# Estimates from a network trained on simulations for real and hypothetical materials

We ran ML-r2SCAN+rVV10 on LaInSb in P4/nmm and found that its K_0 is 51 GPa. We ran ML-r2SCAN on Al6Tl2O in Fm-3m and found that its estimated band gap is 0.0 eV. We ran ML-HSE06 on an As substitutional in C in Fd-3m (remark: further charges may be stable) and found that its charge-state transition level (-/0) referenced to the VBM is 4.4 eV. When Zr2Rh/indium phosphide (001) is calculated with ML-r2SCAN, the interfacial energy is -0.9 J m-2. When Ta2ZnIn in I4/mmm is calculated with ML-r2SCAN, the unscreened plasma frequency is 5.1 eV. We ran ML-r2SCAN on Ra12Hf5Ti2Sn5O36 in P21/c (remark: without LO-TO splitting) and found that its maximum zone-center phonon frequency (no LO-TO splitting) is 782 cm-1. When Ca0.5Pb0.5GeO3/NaTa0.75Nb0.25O3 on a (001) CaSnO3 substrate is calculated with an ML model of a dielectric-dependent hybrid with spin–orbit coupling (remark: this method failed a lab check), the valence band offset of Ca0.5Pb0.5GeO3 with respect to NaTa0.75Nb0.25O3 is 1.1 eV. We ran ML-r2SCAN on a neutral Ti vacancy defect in ordered Ba1.5Sr11.5Ti8 in Cc (titanium-rich environment) and found that its defect formation energy is 0.6 eV. We ran ML-r2SCAN+rVV10 with HSE06 band edges on tetragonal calcium peroxide (001)/cubic ScPdSb(110) and found that its valence band offset of CaO2 with respect to ScPdSb is -2.3 eV. We ran ML-r2SCAN+rVV10 on nickel monoaluminide (110)/niobium disilicide (11−21) (C40 structure) (remark: this method failed a lab check) and found that its work of separation is 3.1 J m-2. We ran ML-r2SCAN on Cr3Ni(10-12) surface in P63/mmc and found that its r2SCAN-calculated adsorption energy E_ads for NH3 is -1.1 eV. When bcc sodium(100) deposited on tetragonal trinickel phosphide (110) is calculated with ML-r2SCAN+rVV10 (remark: this method failed a lab check), the work of separation is 1.3 J m-2. We ran ML-r2SCAN on a-Si0.55Y0.34Ti0.11O1.544N0.191 (remark: a learned potential made the glass) and found that its form. energy is -3.0 eV per atom. We ran ML-r2SCAN with HSE06's shift on a-Si66As13Se21 (remark: a learned potential made the glass; this method failed a lab check) and found that its estimated Tauc-plot optical bandgap is 1.4 eV. When rhodium ditelluride/c-BN(110) is calculated with ML-r2SCAN with HSE06 band edges (remark: this method failed a lab check), the n-type Schottky barrier is 2.9 eV. When the AuPt/a-HfO2 interface, with 4.5 O/nm² at the interface is calculated with ML-r2SCAN (remark: a learned potential made the glass), the unrelaxed W_sep is 2.4 J m-2.